Machine-learning estimates, not calculations

[ML-predicted HSE06] 4H-SiC, In on C's site next to O on C's site (remark: shallow levels aren't counted): position of the +3/+2 level above the VBM = 0.13 eV
[ML-estimated HSE06] monoclinic HfO2 (space group P21/c), B on the Hf sublattice immediately neighbouring interstitial Ni: binding energy (positive if they attract) (B_Hf(-2) + Ni_i(-1) → B_Hf–Ni_i(-3)) = 1.96 eV